Estimates, from a fitted model

ordered Cs₀.₅K₀.₅PbBr₃ is known to have a room-temperature ML-estimated thermal conductivity κ of 0.403 W m⁻¹ K⁻¹.